These calculated values have been blurred a little, so none is exact.

For a Bi$_2$Te$_2$S (0001)/Cs$_2$HgO$_2$ (001) stack, the approximate r²SCAN+rVV10 with HSE06 band edges CBO (Bi$_2$Te$_2$S relative to Cs$_2$HgO$_2$) is about -3.51 eV.
Modelling a TbAsO$_4$ (100)/CaPtO$_3$ (010) stack (remark: 4f levels left out) with approximate r²SCAN+rVV10 with HSE06 band edges, one finds that the CBO (TbAsO$_4$ relative to CaPtO$_3$) is -1.07 eV.
The CBO (AcBr$_3$ relative to AlP) for an AcBr$_3$ (11-20)/AlP (110) stack, according to approximate r²SCAN+rVV10 with HSE06 band edges, is about 0.71 eV.
Method: approximate r²SCAN+rVV10 with HSE06 band edges; property: CBO (CaH$_2$ relative to AlAs); structure: a CaH$_2$ (011)/AlAs (110) stack; value: about 0.5 eV.
What does approximate r²SCAN+rVV10 with HSE06 band edges give for the CBO (ScPtSb relative to RbDyS$_2$) of a ScPtSb (110)/RbDyS$_2$ (10-14) stack (remark: 4f levels left out)? about -0.52 eV.
Density functional theory with approximate r²SCAN+rVV10 with HSE06 band edges puts the CBO (Na$_3$AgO$_2$ relative to GeTe) for a Na$_3$AgO$_2$ (110)/cubic GeTe (100) stack at about 1.41 eV.
Question: For a SnO$_2$ (101)/Li$_2$PdO$_2$ (001) stack, what is the CBO (SnO$_2$ relative to Li$_2$PdO$_2$) in approximate r²SCAN+rVV10 with HSE06 band edges? Answer: about -1.74 eV.
The table lists the approximate r²SCAN+rVV10 with HSE06 band edges CBO (MgSc$_2$S$_4$ relative to Cu$_2$O) for a MgSc$_2$S$_4$ (110)/Cu$_2$O (110) stack as about -0.36 eV.
[approximate r²SCAN+rVV10 with HSE06 band edges] The CBO (MoS$_2$ relative to SrCaGe) for a hexagonal MoS$_2$ (0001)/SrCaGe (001) stack is -0.10 eV.
What does approximate r²SCAN+rVV10 with HSE06 band edges give for the CBO (AgAlO$_2$ relative to MgO) of P63/mmc AgAlO2(10-10) on Fm-3m MgO(100)? about -3.7 eV.
The approximate r²SCAN+rVV10 with HSE06 band edges value of the CBO (RuSi relative to PbBr$_2$) for a RuSi (100)/PbBr$_2$ (100) stack is -0.1 eV.
We consider a HgCdTe$_2$ (001) [zincblende (100)]/CaSc$_2$O$_4$ (001) stack, for which the approximate r²SCAN+rVV10 with HSE06 band edges CBO (HgCdTe$_2$ relative to CaSc$_2$O$_4$) is -2.61 eV.
Within the approximate r²SCAN+rVV10 with HSE06 band edges approximation, the CBO (ZrO$_2$ relative to Ba$_2$ZnSb$_2$) for a tetragonal ZrO$_2$ (001)/Ba$_2$ZnSb$_2$ (010) stack takes the value 0.90 eV.
Within approximate r²SCAN+rVV10 with HSE06 band edges, the CBO (ScAl$_3$N$_4$ relative to CuGaS$_2$) for Cm ScAl3N4(010) [wurtzite (11-20)] on I-42d CuGaS2(101) comes to 1.5 eV.
The CBO (ZnSb relative to BiS$_2$) obtained with approximate r²SCAN+rVV10 with HSE06 band edges for a ZnSb (010)/BiS$_2$ (10-1) stack is about -0.2 eV.
[approximate r²SCAN+rVV10 with HSE06 band edges] The CBO (BP relative to SrS$_2$) for a BP (100)/SrS$_2$ (001) stack is about 1.0 eV.
In the case of a TlInSe$_2$ (211)/MgO (100) stack, the CBO (TlInSe$_2$ relative to MgO) from approximate r²SCAN+rVV10 with HSE06 band edges is -3.98 eV.
